Ag2GeTe2S in Cmc21, (100) surface, from the bulk band edges by ML-hybrid DFT (HSE06) → E_vac − E_VBM 5.24 eV